Estimates, from a fitted model

compound | ML-estimated Hill shear modulus [GPa]
MgSi0.94Ge0.06N2 (Pna21), 111
SrH2S2, 10.6
SrYCuFeO5, 67
Ca2AgPO5, 38.6
Al0.56Ni0.24Co6.32W0.88 (Pm-3m), 94
Eu0.05Sm1.95O3, 59
Cr0.75Ti0.25 (P63/mmc), 86
Cd2Si2As3N (C2), 38.3
Sr3Tb6Al8Te3S21, 24.4
Mn3As2Pt2F24, 14.4
Na2Li2MoF8, 21.0
YbGe, 37.3
CdSb2, 15.9
BaGd2Bi2O7, 46.0
Ni2SiH2O5, 52
LaMg3.4Mn1.6 (P6/mmm), 27.0
Al2As2SeF20, 10.8
Ba0.42Ni4Sb10.52Sn1.48, 43.3
Nd3HfIn3Au2, 37.2
CrNiIr, 129
Tm9Au11, 31.8
Nb2.1Cr0.9 (Fd-3m), 55
AlFe6SiC4 (P63/mmc), 107
Sr3NdHo6Al7O24, 111
NbCr2AsO8 (P42/mnm), 106
Co3Ni0.7Ge0.3C2, 88
Cs2SbCl7, 5.1
NbCeP, 56
Cs3O12P3Y2, 30.2
Sm2Hf2O7, 94
Al2Mg3O12Ti3, 86
Zn0.74Fe0.036Hg0.144Ni0.08Al1.99O4, 93